Properties predicted by machine learning for known or invented materials (not calculations).

- Cs3Sc7S12 [P31m, no. 157]: ML-r2SCAN+rVV10 elastic shear modulus 27.1 GPa
- MgV2O4 [Cm]: ML-HSE predicted E_gap 2.61 eV